Within ML-r2SCAN, amorphous Si74Ta19La7 oxide (remark: a learned potential made the glass) is found to have a formation energy E_f of -2.98 eV/atom.
Within ML-r2SCAN+D3, amorphous Se22Ga13S65 (remark: a learned potential made the glass) is found to have a formation energy E_f of -0.13 eV/atom.